Machine-learning estimates, not calculations

crystal; method; remark; result
ε-GaSe(0001)/Cu2CdSiS4(010) interface; surrogate r2SCAN+rVV10; -; work of separation per unit area 0.28 J m-2
Hf3Ge2(100)/Au(100) interface; surrogate r2SCAN+rVV10; -; work of separation per unit area 3.55 J m-2
P63/mmc Co(0001) on Pm-3m Fe4N(111); surrogate r2SCAN+rVV10; -; work of separation per unit area 5.13 J m-2
Pm-3m ThTe(110) on P42/n Zr3Si(100); surrogate r2SCAN+rVV10; -; work of separation per unit area 2.44 J m-2
W5Si3(100)/Ta2Si(101) interface; surrogate r2SCAN+rVV10; -; work of separation per unit area 3.73 J m-2
R-3m PtCoO2(11-20) on Pnma Pt2Ge3(100); surrogate r2SCAN+rVV10; -; work of separation per unit area 2.57 J m-2
film of Al(001) on MoSi-terminated Mo3Si(001); surrogate r2SCAN+rVV10; this method has passed no lab check, and failed one on pairs that react; interface separation energy 2.96 J m-2
Pm-3m SmRh(100) on Pm-3m LaZn(110); surrogate r2SCAN+rVV10; -; work of separation per unit area 3.14 J m-2
film of Pb(111) on TaB(111); surrogate r2SCAN+rVV10; this method has passed no lab check, and failed one on pairs that react; interface separation energy 1.92 J m-2
cubic CdSe(110)/BAs(110) interface; surrogate r2SCAN+rVV10; -; work of separation per unit area 0.77 J m-2
Cu(111)/Ca2Si(100) interface; surrogate r2SCAN+rVV10; this method failed a lab check: work of separation; work of separation per unit area 1.44 J m-2
Co2Si(100)/PbTi3O7(100) interface; surrogate r2SCAN+rVV10; this method failed a lab check: work of separation; work of separation per unit area 1.41 J m-2